{"compound": "Mg14CdAl", "space_group": "P-6m2, No. 187", "method": "ML-r2SCAN", "G [GPa]": 22.0}
{"compound": "CuV2F12", "space_group": "P21", "method": "ML-r²SCAN+U+rVV10", "G [GPa]": 13.7}
{"compound": "Y7CdSi16", "space_group": "P6/mmm, No. 191", "method": "ML-r2SCAN", "G [GPa]": 38.2}
{"compound": "La4S3Br6", "space_group": "C2/c, No. 15", "method": "ML-r²SCAN+rVV10", "G [GPa]": 18.8}